Properties predicted by machine learning for known or invented materials:

Calculations on Mg2PdHfO6 [P21/c] with ML-DFT-r2SCAN yield a m_h* of 2.93 m_0.

Calculations on CsTlTe [C2/m] with ML-r2SCAN+rVV10 yield a m_h* of 1.23 m_0.

With ML-r2SCAN, without spin-orbit coupling, averaged at 300 K, over all directions, we obtain for MgCN2 [I-4m2] a ⟨m_h*⟩ of 1.57 m_0.

Calculations on Ba2Mg2AlF12 [P-1] with ML-DFT-r2SCAN yield a m_h* of 10.1 m_0.

With ML-r2SCAN+rVV10, we obtain for Fr4KCl5 [Immm] a m_h* of 3.4 m_0.

With ML-DFT-r2SCAN, we obtain for In2RuO5 [P-3m1] a m_h* of 2.98 m_0.

Calculations on C16H11ClN2O4 [P-1] with ML-r2SCAN+rVV10 yield a m_h* of 9.1 m_0.

Calculations on Cs16Ti7BeTl8Cl48 [Cmc21] with ML-r2SCAN+U+rVV10 yield a m_h* of 14.3 m_0.

Calculations on Tb2NdP15O42 [P21/c] with ML-DFT-r2SCAN yield a m_h* of 28.7 m_0.

Calculations on MgAlRhO4 [P1] with ML-DFT-r2SCAN yield a m_h* of 4.1 m_0.

With ML-DFT-r2SCAN, we obtain for TlZnAg2F10 [P21/c] a m_h* of 5.2 m_0.

With ML-r2SCAN+rVV10, we obtain for Sb6Te7As8Se14 [P31c] a m_h* of 0.40 m_0.